Predictions of a model fitted to DFT for real and hypothetical materials (not first-principles results)

compound  space group  system  theory  remark  formation energy with Fermi level in mid gap [eV]
monoclinic KNaBaO2 (potassium sodium barium oxide)  P21/m  K self-interstitial, in the growth that favours it most  ML-r2SCAN with HSE06 band edges  further charges may be stable  1.23
monoclinic Na2Mg2US6 (sodium magnesium uranium sulfide)  C2/m  Y-on-Na substitution, in the growth that favours it most  ML-r2SCAN+rVV10 with HSE06 band edges  further charges may be stable  0.00
tetragonal LiMg2AlSe4 (lithium magnesium aluminum selenide)  I-42m  vacancy on the Se sublattice, in the growth that favours it most  ML-r2SCAN+rVV10 with HSE06 band edges  further charges may be stable  2.17
hexagonal zinc monoselenide (ZnSe)  P63/mmc  H interstitial defect, in the growth that favours it most  ML-r2SCAN+rVV10 with HSE06 band edges  further charges may be stable  1.59